largely disordered NbPt on top of amorphous HfSiO4, with 7 interfacial O atoms per nm² was studied in ML-r2SCAN (remark: a learned potential made the glass), where its unrelaxed W_ad equals 2.0 J m-2.
Within ML-HSE06, CrW2N3 [Cmcm] is found to have an estimated VBM–CBM gap of 0.0 eV.